{"formula": "Pnnm Zr2Se(100) on P4/nmm AgLaOS(001)", "xc": "ML-r2SCAN+rVV10 with HSE06 band edges", "remark": "this method failed a lab check", "n-type SBH [eV]": 0.80}
{"formula": "Fm-3m CaS(100) covered by P-6m2 WN(10-12)", "xc": "ML-r2SCAN+rVV10 with HSE06 band edges", "remark": "this method failed a lab check", "n-type SBH [eV]": 0.69}
{"formula": "Pnma SrCO3(100) covered by Fm-3m Pd(111)", "xc": "ML-r2SCAN+rVV10 with HSE06 band edges", "remark": "this method failed a lab check", "n-type SBH [eV]": 3.52}
{"formula": "Pnma Sb2Te3(100) covered by Pm-3m RuAl(100)", "xc": "ML-r2SCAN+rVV10 with HSE06 band edges", "remark": "this method failed a lab check", "n-type SBH [eV]": 0.24}
{"formula": "R-3m Sb2Te3(0001) covered by Pbam Y4C5(010)", "xc": "ML-r2SCAN+rVV10 with HSE06 band edges", "remark": "this method failed a lab check", "n-type SBH [eV]": -0.15}
{"formula": "Imma Zn2SnO4(010) [spinel (110)] covered by Fm-3m Co(100)", "xc": "ML-r2SCAN+rVV10 with HSE06 band edges", "remark": "this method failed a lab check", "n-type SBH [eV]": 0.35}
{"formula": "P21/m HfTe3(10-1) on Pa-3 PtAs2(100)", "xc": "ML-r2SCAN+rVV10 with HSE06 band edges", "remark": "this method failed a lab check", "n-type SBH [eV]": 0.29}
{"formula": "Pmmn Ag3Sn(100) on Pbca PdS2(001)", "xc": "ML-r2SCAN+rVV10 with HSE06 band edges", "remark": "this method failed a lab check", "n-type SBH [eV]": 0.25}
{"formula": "Pmn2_1 AgCu2PS4(010) covered by P6_3/mcm Zr5Si3(0001)", "xc": "ML-r2SCAN+rVV10 with HSE06 band edges", "remark": "this method failed a lab check", "n-type SBH [eV]": 1.67}
{"formula": "P6_3/mmc SrIn2P2(0001) covered by I4_1/amd Sn(100)", "xc": "ML-r2SCAN+rVV10 with HSE06 band edges", "remark": "this method failed a lab check", "n-type SBH [eV]": 0.90}
{"formula": "Immm Na2PtO2(011) covered by P-6m2 MoP(10-10)", "xc": "ML-r2SCAN+rVV10 with HSE06 band edges", "remark": "this method failed a lab check", "n-type SBH [eV]": 2.45}
{"formula": "P-3m1 Mg3Sb2(10-11) covered by P6_3/mmc Ti(0001)", "xc": "ML-r2SCAN+rVV10 with HSE06 band edges", "remark": "this method failed a lab check", "n-type SBH [eV]": -0.21}
{"formula": "I4mm BaSrTi2O6(100) [perovskite (110)] covered by Fm-3m Cu(111)", "xc": "ML-r2SCAN+rVV10 with HSE06 band edges", "remark": "this method failed a lab check", "n-type SBH [eV]": 0.11}
{"formula": "P4/mcc NbTe4(110) on F-43m CdS(110)", "xc": "ML-r2SCAN+rVV10 with HSE06 band edges", "remark": "this method failed a lab check", "n-type SBH [eV]": 0.43}
{"formula": "P63/mmc Hf(0001) on F-43m AlAs(110)", "xc": "ML-r2SCAN+rVV10 with HSE06 band edges", "remark": "this method failed a lab check", "n-type SBH [eV]": 0.61}
{"formula": "P6_3/m Ba4Ta2O9(0001) covered by Fm-3m Ag(100)", "xc": "ML-r2SCAN+rVV10 with HSE06 band edges", "remark": "this method failed a lab check", "n-type SBH [eV]": 4.45}
{"formula": "Immm Sr2PdO3(001) covered by Pm-3m SmRh(110)", "xc": "ML-r2SCAN+rVV10 with HSE06 band edges", "remark": "this method failed a lab check; 4f levels left out", "n-type SBH [eV]": 0.34}
{"formula": "Pm-3m ScAl3(110) on P63mc BeO(10-10)", "xc": "ML-r2SCAN+rVV10 with HSE06 band edges", "remark": "this method failed a lab check", "n-type SBH [eV]": 4.38}
{"formula": "P-3m1 La2O2Se(0001) covered by Cmcm ZrSi(010)", "xc": "ML-r2SCAN+rVV10 with HSE06 band edges", "remark": "this method failed a lab check", "n-type SBH [eV]": 1.20}
{"formula": "Cmce CoGe2(110) on P4/nmm Ba2OTe(001)", "xc": "ML-r2SCAN+rVV10 with HSE06 band edges", "remark": "this method failed a lab check", "n-type SBH [eV]": 0.86}
{"formula": "Cmcm ZrSi2(021) on P63mc GaAs(10-10)", "xc": "ML-r2SCAN+rVV10 with HSE06 band edges", "remark": "this method failed a lab check", "n-type SBH [eV]": 0.62}
{"formula": "Fm-3m VN(100) on C2/m SrBi2O4(100)", "xc": "ML-r2SCAN+rVV10 with HSE06 band edges", "remark": "this method failed a lab check", "n-type SBH [eV]": 0.72}
{"formula": "Cm ScAl3N4(010) [wurtzite (11-20)] covered by R-3m Bi4Se3(0001)", "xc": "ML-r2SCAN+rVV10 with HSE06 band edges", "remark": "this method failed a lab check", "n-type SBH [eV]": 3.05}
{"formula": "P6222 NbSi2(10-10) on F-43m GaP(110)", "xc": "ML-r2SCAN+rVV10 with HSE06 band edges", "remark": "this method failed a lab check", "n-type SBH [eV]": 1.38}
{"formula": "F-43m GaSb(110) covered by P4/mmm NbIr(100)", "xc": "ML-r2SCAN+rVV10 with HSE06 band edges", "remark": "this method failed a lab check", "n-type SBH [eV]": 0.50}
{"formula": "P-4m2 AlInP2(112) [zincblende (110)] covered by Pm-3m BaMoO3(110)", "xc": "ML-r2SCAN+rVV10 with HSE06 band edges", "remark": "this method failed a lab check", "n-type SBH [eV]": 1.17}
{"formula": "P6_3/mmc MgMoN2(10-14) covered by P4/nmm HfSiS(001)", "xc": "ML-r2SCAN+rVV10 with HSE06 band edges", "remark": "this method failed a lab check", "n-type SBH [eV]": 1.17}
{"formula": "Pm-3m Ni3Si(110) on I41/a CaMoO4(001)", "xc": "ML-r2SCAN+rVV10 with HSE06 band edges", "remark": "this method failed a lab check", "n-type SBH [eV]": 0.60}
{"formula": "Fm-3m PrH2(110) on F-43m CuI(110)", "xc": "ML-r2SCAN+rVV10 with HSE06 band edges", "remark": "this method failed a lab check; 4f levels left out", "n-type SBH [eV]": 0.88}
{"formula": "Pnma SrCO3(100) covered by P-3m1 Sb2Te(0001)", "xc": "ML-r2SCAN+rVV10 with HSE06 band edges", "remark": "this method failed a lab check", "n-type SBH [eV]": 3.40}
{"formula": "Cmcm KCuO2(110) covered by P6_3/mmc WB2(0001)", "xc": "ML-r2SCAN+rVV10 with HSE06 band edges", "remark": "this method failed a lab check", "n-type SBH [eV]": 0.51}
{"formula": "P-4m2 AlGaAs2(112) [zincblende (110)] covered by Cmcm SrSn(010)", "xc": "ML-r2SCAN+rVV10 with HSE06 band edges", "remark": "this method failed a lab check", "n-type SBH [eV]": 0.78}